# Neural-network predictions for possibly hypothetical materials

Ca4Sr3Si4B4O21 (space group P21, #4) was studied in ML-r2SCAN meta-GGA, where its electronic dielectric constant equals 2.91.